crystal & theory & remark & Young's modulus [GPa] \\
\hline
a-Ca74H26 (density 1.807 g/cm³) & ML-r2SCAN+rVV10 & a learned potential made the glass & 22.6 \\
amorphous Hf95Ni5 oxide & ML-r2SCAN+rVV10 & a learned potential made the glass & 151 \\
a-C94H6 (at.%, density 2.508 g/cm³) & ML-r2SCAN+rVV10 & a learned potential made the glass & 367 \\
a-(HfO2)0.722(Al2O3)0.101(Sc2O3)0.083(MgO)0.095 & ML-r2SCAN+rVV10 & a learned potential made the glass & 148 \\
Ni79Ba16Mg5 metallic glass & ML-r2SCAN & a learned potential made the glass; the modulus is about 15% above a fully relaxed glass's & 57 \\
a-Al0.53Y0.3Hf0.17O0.877N0.472 & ML-r2SCAN+rVV10 & a learned potential made the glass & 142 \\
a-Al14W8P23Te55 & ML-r2SCAN+rVV10 & a learned potential made the glass & 27.2 \\
amorphous Si48Sr21Co18P13 oxide & ML-r2SCAN+rVV10 & a learned potential made the glass & 59 \\
amorphous Ta60Ti24Sr16 oxide & ML-r2SCAN+rVV10 & a learned potential made the glass & 88 \\
amorphous Sn53Ta38In9 oxide & ML-r2SCAN+rVV10 & a learned potential made the glass & 113 \\
a-Ga21As35Te44 & ML-r2SCAN+rVV10 & a learned potential made the glass & 26.3 \\
amorphous Ta68Zr17Al15 & ML-r2SCAN & a learned potential made the glass; the modulus is about 15% above a fully relaxed glass's & 126 \\
Zr38Ti34Si28 metallic glass & ML-r2SCAN & a learned potential made the glass; the modulus is about 15% above a fully relaxed glass's & 125 \\
amorphous B76Al24 oxide & ML-r2SCAN+rVV10 & a learned potential made the glass & 44.2 \\
a-(SnO2)0.63(In2O3)0.295(Al2O3)0.075 & ML-r2SCAN+rVV10 & a learned potential made the glass & 121 \\
Ir42Co32P26 metallic glass & ML-r2SCAN & a learned potential made the glass; the modulus is about 15% above a fully relaxed glass's & 153 \\
a-(Bi2O3)0.504(SiO2)0.316(CaO)0.18 & ML-r2SCAN+rVV10 & a learned potential made the glass & 49.9 \\
a-(B2O3)0.77(Ta2O5)0.23 & ML-r2SCAN+rVV10 & a learned potential made the glass & 48.3 \\
amorphous Ge45Ag19Te18S18 & ML-r2SCAN+rVV10 & a learned potential made the glass & 44.3 \\
a-(Ga2O3)0.37(ZnO)0.63 & ML-r2SCAN+rVV10 & a learned potential made the glass & 98 \\
a-(ZnO)0.503(SiO2)0.369(WO3)0.103(In2O3)0.026 & ML-r2SCAN+rVV10 & a learned potential made the glass & 72 \\
a-(Al2O3)0.869(PbO)0.131 & ML-r2SCAN+rVV10 & a learned potential made the glass & 142 \\
a-Ge30Si15S55 & ML-r2SCAN+rVV10 & a learned potential made the glass & 23.5 \\
amorphous Te64In25Ga11 oxide & ML-r2SCAN+rVV10 & a learned potential made the glass & 53 \\